ML-r²SCAN shifted to the HSE06 gap predicts that double perovskite Sr<sub>2</sub>ScSbO<sub>6</sub> (P2<sub>1</sub>/c) has a ν<sub>d</sub> of 46.5.
ML-r²SCAN+U shifted to the HSE06 gap gives orthorhombic TlNi(SO<sub>4</sub>)(OH)<sub>3</sub> (Pnma) a ν<sub>d</sub> of 48.4.
ML-r²SCAN+U shifted to the HSE06 gap predicts that FeGaCrO4 (P4122) has a ν<sub>d</sub> of 22.5.
ML-r²SCAN+U+rVV10 shifted to the HSE06 gap predicts that triclinic TlMoH<sub>2</sub>WCl<sub>12</sub> (P1) has a ν<sub>d</sub> of 8.1.
ML-r²SCAN shifted to the HSE06 gap predicts that orthorhombic MgAsO<sub>2</sub>N (Pmc2<sub>1</sub>) has a ν<sub>d</sub> of 38.4.
ML-r²SCAN shifted to the HSE06 gap predicts that orthorhombic Na<sub>2</sub>Ge<sub>2</sub>Se<sub>5</sub> (Cmcm) has a ν<sub>d</sub> of 9.2.
ML-r²SCAN shifted to the HSE06 gap predicts that orthorhombic TeUO<sub>4</sub> (Ima2) has a ν<sub>d</sub> of 19.9.
ML-r²SCAN+U shifted to the HSE06 gap gives GaCoF6 (R-3) a ν<sub>d</sub> of 33.6.
ML-r²SCAN shifted to the HSE06 gap predicts that Rh2(CN2)NCl (Cmmm) has a ν<sub>d</sub> of 7.9.
ML-r²SCAN shifted to the HSE06 gap gives monoclinic NaZrO(AsO<sub>4</sub>) (P2<sub>1</sub>/c) a ν<sub>d</sub> of 43.4.
ML-r²SCAN+rVV10 shifted to the HSE06 gap gives monoclinic Hg(NO<sub>3</sub>)(OLi) (P2<sub>1</sub>/c) a ν<sub>d</sub> of 32.1.
ML-r²SCAN shifted to the HSE06 gap predicts that Bi3ZrNbO9 (P21) has a ν<sub>d</sub> of 23.4.
ML-r²SCAN+U shifted to the HSE06 gap predicts that triclinic KV(PO<sub>4</sub>)F (P-1) has a ν<sub>d</sub> of 35.4.
ML-r²SCAN+U shifted to the HSE06 gap predicts that monoclinic NiSbF<sub>5</sub> (C2/c) has a ν<sub>d</sub> of 38.5.
ML-r²SCAN+rVV10 shifted to the HSE06 gap gives K2AgSbS4 (I-42m) a ν<sub>d</sub> of 10.0.
ML-r²SCAN shifted to the HSE06 gap predicts that trigonal CsSrGaF<sub>6</sub> (P312) has a ν<sub>d</sub> of 94.
ML-r²SCAN shifted to the HSE06 gap predicts that Hg3ZrS2F6 (P-3m1) has a ν<sub>d</sub> of 26.8.
ML-r²SCAN+rVV10 shifted to the HSE06 gap predicts that Hf5H12CuN2O4 (P-1) has a ν<sub>d</sub> of 15.7.
ML-r²SCAN shifted to the HSE06 gap predicts that LiScW2O8 (C2/c) has a ν<sub>d</sub> of 28.3.
ML-r²SCAN shifted to the HSE06 gap gives trigonal KAsCrO<sub>6</sub> (P312) a ν<sub>d</sub> of 8.1.
ML-r²SCAN shifted to the HSE06 gap predicts that C11H15N3O3S (P-1) has a ν<sub>d</sub> of 19.8.
ML-r²SCAN shifted to the HSE06 gap predicts that trigonal Sr<sub>3</sub>Lu<sub>2</sub>UO<sub>9</sub> (P-3m1) has a ν<sub>d</sub> of 34.7.
ML-r²SCAN+rVV10 shifted to the HSE06 gap gives triclinic C<sub>26</sub>H<sub>28</sub>CoAg<sub>4</sub>O<sub>12</sub> (P-1) a ν<sub>d</sub> of 29.9.
ML-r²SCAN+rVV10 shifted to the HSE06 gap gives monoclinic C<sub>14</sub>H<sub>10</sub>Ag<sub>2</sub>Br<sub>2</sub>O<sub>9</sub> (C2/c) a ν<sub>d</sub> of 21.6.